Au3In–GaN(000-1) interface by ML-r2SCAN meta-GGA => γ_int 1.00 J/m²
CeO2(110)–AgMg(110) interface by ML-r2SCAN+rVV10 (remark: this method failed a lab check) => work of separation (WoS) 1.67 J/m²
amorphous indium zinc gallium oxide (Zn/(In+Zn+Ga) = 0.23, Ga/(In+Zn+Ga) = 0.15) by ML-r2SCAN+rVV10 (remark: a learned potential made the glass) => modulus of elasticity 106 GPa
Bi1 O3 Y3 (C2/m), bismuth-site vacancy (VBi), in the growth that favours it most by ML-r2SCAN with HSE06 band edges (remark: further charges may be stable) => formation energy with the Fermi level at midgap 0.69 eV
ScAg2Si2 (I4/mmm), (100) surface by ML-r2SCAN meta-GGA => work function Φ 4.37 eV
FeAl on Si(001), with segregated Zr by ML-r2SCAN with HSE06 band edges (remark: this method failed a lab check) => barrier height ΦBn 0.38 eV
β-Al0.5Ga1.5O3/β-Al0.5In0.25Ga1.25O3, coherently strained to (001)-oriented β-Ga2O3 by an ML model of a dielectric-dependent hybrid with spin–orbit coupling (remark: this method failed a lab check) => conduction band offset of the second layer with respect to the first layer -0.19 eV
BaGeSiS4 (P21/m), K on Ba's site by ML-HSE06 hybrid DFT (remark: further charges may be stable) => ε(0/−1) − Ev 0.55 eV
HfO2(10-1) [P21/c] grown on BeS(100) [F-43m] by ML-r2SCAN+rVV10 with HSE06 band edges => valence band offset of the film with respect to the substrate -2.16 eV
Al(111) [Fm-3m] covered by Hf(10-11) [P63/mmc], coincidence cell 2 by ML-r2SCAN+rVV10 (remark: this method failed a lab check) => work of interfacial separation 3.35 J/m²
Hf3 Si2 Zn4 (R-3m) by ML-r2SCAN meta-GGA => formation energy -0.44 eV atom⁻¹
AgLu3Cu2Te6 (P-1) by ML-HSE06 hybrid DFT => predicted Eg 1.21 eV
β-Al0.75Ga1.25O3/β-Al1.5Ga0.5O3, coherently strained to (010)-oriented β-In0.25Ga1.75O3 by an ML model of a dielectric-dependent hybrid with spin–orbit coupling (remark: this method failed a lab check) => conduction band offset of the second layer with respect to the first layer 0.66 eV
Al0.9375Ga0.0625As/Si0.9375Ge0.0625 on Si0.875Sn0.125(001) by ML-HSE06 with spin–orbit coupling (remark: this method failed a lab check) => valence band offset of the first layer with respect to the second layer -0.38 eV
NaF(100) [Fm-3m] grown on CuGaSe2(110) [I-42d] by ML-r2SCAN+rVV10 with HSE06 band edges => valence band offset of the film with respect to the substrate -4.47 eV
Al3Cu on top of a-HfSiO4 by ML-r2SCAN meta-GGA (remark: a learned potential made the glass; this method failed a lab check) => metal gate effective work function 3.90 eV
Ni3 O4 Zn1 (P63/mmc) by ML-HSE06 hybrid DFT => predicted Eg 3.39 eV
I1 O6 Sb1 (P321) by ML-r2SCAN meta-GGA => shear modulus 68 GPa
B2 Cl2 H14 P11 Sn1 (P-1) by ML-r2SCAN+rVV10 => CBM effective mass 1.97 m_0
Te in Pt at 700 K by ML-r2SCAN meta-GGA => grain boundary segregation free energy -0.73 eV
amorphous S0.67Si0.13Sb0.11Se0.09 by an ML model of a learned potential => density 2.61 g/cm3
Rb5CeY4S10 (Pmc21) by ML-r2SCAN+rVV10 => CBM effective mass 0.88 m_0
Cu5 Ni1 (F-43m), (331)-oriented surface by ML-r2SCAN meta-GGA => E_surf 1.81 J/m²
CrSBr(001) [Pmmn] grown on Ag3PS4(100) [Pmn21], coincidence cell 2 by ML-r2SCAN+rVV10 with HSE06 band edges => valence band offset of the film with respect to the substrate -0.91 eV
HoAu2In (Fm-3m), (111) surface by ML-RPBE => Ead of O using RPBE -0.74 eV
Dy4Sb3Se (Cmmm) by ML-DFT (PBEsol) => bulk modulus B0 71 GPa
amorphous Sn0.66Zn0.16Hf0.13Ga0.05Ox by ML-r2SCAN+rVV10 (remark: a learned potential made the glass) => density 6.84 g/cm3
amorphous Ca0.78In0.12As0.07Sb0.03 by ML-r2SCAN with HSE06's shift (remark: a learned potential made the glass; this method failed a lab check) => predicted Tauc band gap 2.05 eV
BiOCl(001)–CuZn(110) interface by ML-r2SCAN+rVV10 with HSE06 band edges => barrier height ΦBn 0.16 eV
Co1 O4 V1 (C2/m) by ML-r2SCAN meta-GGA => formation energy -1.96 eV atom⁻¹
O6 P1 Sb3 (R-3m), (11-23)-oriented surface by ML-r2SCAN+rVV10 => E_surf 0.30 J/m²
HfC(110)–Rh(111) interface by ML-r2SCAN+rVV10 (remark: this method failed a lab check) => work of separation (WoS) 5.07 J/m²